Estimated by a model fitted to DFT

m-HfO2, Li_i interstitial beside interstitial Cr | ML-predicted HSE06 | binding energy (positive if they attract) (between neutral defects): 1.11 eV
wurtzite GaN, substitutional Hf on the Ga sublattice paired with La in place of one Ga atom | ML-HSE06 | binding energy of the neutral pair: 0.12 eV
θ-Al2O3, first-neighbour pair formed by the Na_i defect and Te occupying one O site | ML-predicted HSE06 | binding energy evaluated at the conduction band's bottom: 0.97 eV
Si, substitutional Pt next to a vanadium interstitial defect | ML-HSE06 | E$_{bind}$ for E$_{F}$ at midgap (> 0 is attractive): 1.24 eV
4H-SiC (space group P63mc), Cl on Si's site next to P on Si's site | estimated HSE06 | fixed-charge binding energy for Cl_Si(+2) + P_Si(+1) → Cl_Si–P_Si(+3): -0.64 eV
monoclinic ZrO2, nearest-neighbor pair of beryllium at a zirconium site and barium in place of one zirconium atom | ML-HSE06 | complex binding energy with E_F at the host's own trapped hole's level: 0.96 eV
α-quartz SiO2 (space group P3221), Cu on Si's site next to interstitial F | ML-HSE06 | binding energy (attraction positive) for Cu_Si(-3) + F_i(-1) → Cu_Si–F_i(-4): -1.52 eV